Surrogate-model predictions

We ran surrogate r2SCAN+rVV10 on InSe(0001) [P-6m2] covered by HfO2(101) [P42/nmc] and found that its work of separation is 0.31 J/m².
We ran surrogate r2SCAN+rVV10 on Cu3TaS4(100) [P-43m] covered by MgAl2O4(100) [Fd-3m] and found that its work of separation is 1.01 J/m².
When Ca(110) [Fm-3m] covered by Hf5Ge3(10-10) [P63/mcm] is calculated with surrogate r2SCAN+rVV10, the work of separation is 1.81 J/m².
We ran surrogate r2SCAN+rVV10 on YFeO3(100) [Pnma] covered by AuZn(110) [Pm-3m] (remark: this method failed a lab check: work of separation) and found that its work of separation is 1.44 J/m².